| Compound | Theory | Remark | Electron Schottky barrier [eV] |
|---|---|---|---|
| Pb(100)/1L-SnSe contact | ML-r2SCAN+rVV10 with HSE06 band edges | this method failed a lab check | 0.6 |
| Co(10-10)/1L-antimonene contact | ML-r2SCAN+rVV10 with HSE06 band edges | this method failed a lab check | 0.9 |